Estimated by a model fitted to DFT

With surrogate r²SCAN+rVV10, we obtain for a film of cubic TiNiSn (110) on sulvanite-type Cu₃TaTe₄ (110) a work of separation W_sep of 1.3 J/m^2.

Calculations on a film of brownmillerite-type Ca₂Al₂O₅ (010) on tetragonal PtS (101) with surrogate r²SCAN+rVV10 yield a work of separation W_sep of 1.4 J/m^2.

Calculations on a film of antifluorite Rh₂P (110) on tetragonal CuInS₂ (103) with surrogate r²SCAN+rVV10 (remark: this method failed a lab check: work of separation) yield a work of separation W_sep of 1.6 J/m^2.

With surrogate r²SCAN+rVV10, we obtain for a film of hexagonal SrP (10-10) on cubic AgBr (100) a work of separation W_sep of 1.4 J/m^2.